Surrogate-model predictions

compound & theory & remark & work of separation [J m⁻²] \\
\hline
LaScO$_3$(100) grown on CaHBr(001) & ML-r2SCAN+rVV10 & - & 0.3 \\
BP(110) grown on Ca$_3$SnO(110) & ML-r2SCAN+rVV10 & - & 1.01 \\
BaSiF$_6$(10$\bar{1}$0) grown on c-BN(100) & ML-r2SCAN+rVV10 & - & 0.55 \\
NbSi$_2$(10$\bar{1}$0) grown on CaCN$_2$(11$\bar{2}$0) & ML-r2SCAN+rVV10 & this method failed a lab check: work of separation & 1.23 \\
NbRh$_3$(100) grown on NbAs(103) & ML-r2SCAN+rVV10 & - & 3.44 \\
Sn(100) on ZrC(110) & ML-r2SCAN+rVV10 & this method has passed no lab check, and failed one on pairs that react & 2.69 \\
ScSi(010) grown on Mg$_2$Sn(111) & ML-r2SCAN+rVV10 & this method failed a lab check: work of separation & 1.44 \\
FeGa$_3$(111) grown on DyCl$_3$(010) & ML-r2SCAN+rVV10 & - & 0.57 \\
ZrMo$_2$(111) grown on MgB$_9$N(0001) & ML-r2SCAN+rVV10 & this method failed a lab check: work of separation & 5.71 \\
RbErO$_2$(0001) grown on MnPS$_3$(001) & ML-r2SCAN+rVV10 & - & 0.27 \\
Hf$_2$S(0001) grown on BaF$_2$(111) & ML-r2SCAN+rVV10 & this method failed a lab check: work of separation & 0.98 \\
PrPt$_2$(110) grown on Ni$_3$S$_2$(10$\bar{1}$1) & ML-r2SCAN+rVV10 & - & 2.1 \\
Pd$_4$Se(100) grown on RbNdS$_2$(10$\bar{1}$4) & ML-r2SCAN+rVV10 & this method failed a lab check: work of separation & 1.27 \\
NdMg$_2$(100) grown on AuZn(100) & ML-r2SCAN+rVV10 & - & 2.67 \\
Gd$_2$Sn$_2$O$_7$(110) grown on Ca$_2$Ta$_2$O$_7$(110) & ML-r2SCAN+rVV10 & - & 3.12 \\
YPt$_3$(111) grown on NiSb$_2$(010) & ML-r2SCAN+rVV10 & - & 2.3 \\
Bi$_2$O$_2$Se(112) grown on CdP$_2$(100) & ML-r2SCAN+rVV10 & - & 0.81 \\
CuPd(110) on Ni$_2$B(101) & ML-r2SCAN+rVV10 & this method has passed no lab check, and failed one on pairs that react & 3.84 \\
P6/mmm VB2(10-12) on C2/m CuAl(001) & ML-r2SCAN+rVV10 & - & 3.66 \\
Cu$_3$Ge(001) grown on Cu(100) & ML-r2SCAN+rVV10 & - & 2.93 \\
tetragonal ZrO$_2$(001) grown on c-BN(110) & ML-r2SCAN+rVV10 & - & 2.76 \\
Ir(110) grown on W$_5$Si$_3$(110) & ML-r2SCAN+rVV10 & - & 5.61 \\
F-43m InAs(110) on I-4 ZnIn2Te4(100) & ML-r2SCAN+rVV10 & - & 0.49 \\
WC(10$\bar{1}$1) grown on LaMg$_2$(111) & ML-r2SCAN+rVV10 & - & 2.99 \\
WC(11$\bar{2}$0) grown on AlF$_3$(10$\bar{1}$1) & ML-r2SCAN+rVV10 & this method failed a lab check: work of separation & 1.06 \\
Al(110) grown on Co$_2$AlSi$_2$(0001) & ML-r2SCAN+rVV10 & - & 2.24 \\
Zr$_2$Ni(110) grown on SnO(001) & ML-r2SCAN+rVV10 & this method failed a lab check: work of separation & 1.53 \\
Cmce CoGe2(201) on Fm-3m Co2MnSi(110) & ML-r2SCAN+rVV10 & - & 3.38 \\
BiTaO$_4$(010) grown on LaInO$_3$(110) & ML-r2SCAN+rVV10 & - & 1.13 \\
NaI(110) grown on Cs$_2$P$_3$(111) & ML-r2SCAN+rVV10 & - & 0.34 \\
KI(100) grown on Cu$_3$NbSe$_4$(100) & ML-r2SCAN+rVV10 & - & 0.49 \\
Au(110) grown on Ti$_3$O(10$\bar{1}$1) & ML-r2SCAN+rVV10 & - & 4.07 \\